# Estimates from a network trained on simulations for materials that may not exist (not calculations)

Task: estimate the ML-DFT (r2SCAN) result for a neutral Au vacancy in LuAu2 in I4/mmm (Au-rich).
Answer: defect formation enthalpy ΔHf 1.5 eV

Q: What does ML-DFT (r2SCAN) give for the TiAl/BeTe(110) metal-semiconductor junction?
A: The energy per unit interface area is 0.7 J/m^2.

Q: What does ML-hybrid DFT (HSE06) give for La12W4O25Br10 in P-3c1?
A: The estimated energy gap is 3.8 eV.

Q: What does ML-HSE06 with spin–orbit coupling give for a ZnTe/AlAsSb (Sb fraction 0.5625) heterostructure on InP(001) (remark: this method failed a lab check)?
A: The conduction band lineup (AlAs₀.₄₃₇₅Sb₀.₅₆₂₅ measured from ZnTe) is -0.4 eV.

Task: estimate the ML-DFT (r2SCAN) result for trigonal SrMg₅PbC₂O₁₁ in P3m1, No. 156.
Answer: bulk modulus B 114 GPa

Task: estimate the ML-DFT (r2SCAN) result for Th2Pt5B4 in Fmmm.
Answer: rigidity modulus 77 GPa

Q: What does ML-DFT (r2SCAN) give for rhombohedral HoScTl₃S₄ in R3̄, No. 148?
A: The bulk modulus B is 35 GPa.

Task: estimate the ML-DFT (r2SCAN) result for Zr4PtSi4 in C2/m.
Answer: electron-phonon resistivity at 300 K 39 μΩ-cm